Predictions of a model fitted to DFT.

ML-r2SCAN meta-GGA run on Ti4GaSn (P-6m2) finished: estimated band gap Eg = 0.00 eV
ML-r2SCAN meta-GGA run on Ba3Zr2Ta2O12 (C2/m) (remark: without LO-TO splitting) finished: highest phonon wavenumber at q = 0 (without LO–TO splitting) = 877 cm^-1
ML-r²SCAN+rVV10 run on amorphous As72Zn28 oxide (remark: a learned potential made the glass) finished: density = 4.42 g/cm³
ML-r2SCAN meta-GGA run on Sc5Sn2Ge2 (Pmmm), neutral Sn vacancy defect, Sn-rich finished: ΔEf = 2.24 eV
ML-r2SCAN meta-GGA run on Lu3Si6N11 (P4bm), neutral Lu vacancy defect, Lu-rich finished: ΔEf = 9.56 eV
ML-HSE06 + SOC run on In0.8125Ga0.1875As0.5P0.5/Ge on GaAs(001) (remark: this method failed a lab check) finished: valence-band offset (In0.8125Ga0.1875As0.5P0.5 minus Ge) = -0.53 eV
ML-r²SCAN+rVV10 run on monolayer MoS2 on PtTe finished: Wad (unrelaxed) = 0.33 J m⁻²
ML-HSE06 hybrid DFT run on (10-1)-oriented Cs2NaMnO4 surface (P21/m), from the bulk band edges finished: ionisation energy = 4.06 eV
ML-r²SCAN+rVV10 run on bilayer LiTa2Te4 (remark: this method failed a lab check) finished: ideal work of separation = 0.385 J m⁻²
ML-r²SCAN+rVV10 run on PbSbSeSF (C2/m) finished: incompressibility = 34.8 GPa
ML-r2SCAN meta-GGA run on BaSr2V2O8 (R-3m), V/Ba site exchange, charge: 0 finished: defect formation energy E_form of a closely spaced antisite pair = 6.84 eV
ML-r²SCAN+rVV10 with HSE06 band edges run on rhombohedral Cs2O(0001)/hexagonal CdS(11-20) heterojunction finished: valence-band offset (Cs2O minus CdS) = 2.13 eV
ML-r2SCAN meta-GGA run on Mn3N2 (I4/mmm) (remark: without LO-TO splitting) finished: highest phonon wavenumber at q = 0 (without LO–TO splitting) = 613 cm^-1
ML-HSE06 hybrid DFT run on Sr2Ga2GeO7 (P21) finished: optical dielectric constant = 3.00
an ML model of a dielectric-dependent hybrid + SOC run on interface of β-Al0.5Ga1.5O3 with β-Al1.25In0.5Ga0.25O3 on a (−201) β-AlGaO3 substrate (remark: this method failed a lab check) finished: valence-band offset (β-Al0.5Ga1.5O3 minus β-Al1.25In0.5Ga0.25O3) = -0.22 eV
ML-r²SCAN+rVV10 run on cubic CoSi2(110)/tetragonal Ta2B(001) stack (remark: this method failed a lab check) finished: work of separation W_sep = 4.89 J m⁻²
ML-r²SCAN+rVV10 with HSE06 band edges run on Na2Sc4AgB2As3S6 (P-1), Ag vacancy (remark: further charges may be stable) finished: E(−1/0) - E_VBM = 0.10 eV
ML-r2SCAN meta-GGA run on W/β-Ga2O3(001) interface finished: areal energy density of the interface = 1.69 J m⁻²
ML-r2SCAN meta-GGA run on Al4GeSe7 (Pmn21), at 300 K finished: lattice thermal conductivity κl in the absence of isotopic disorder = 2.53 W/m·K
ML-r2SCAN meta-GGA run on CdSO4 (Cmcm) finished: me* = 0.45 m_0
ML-HSE06 hybrid DFT run on CsKSr2Bi2 (P312) finished: estimated band gap Eg = 1.18 eV
ML-r2SCAN meta-GGA run on (20-1)-oriented La2MgAl9Ni3 surface (C2) finished: E_surf = 1.38 J m⁻²
ML-r2SCAN meta-GGA run on amorphous 48.1SiO2-15.6Al2O3-14.3Y2O3-22.1MgO (mol%) (remark: a learned potential made the glass) finished: energy of formation per atom = -3.19 eV atom⁻¹
ML-r²SCAN+rVV10 run on CuZnGaTe3 (Cm) finished: estimated band gap Eg = 0.61 eV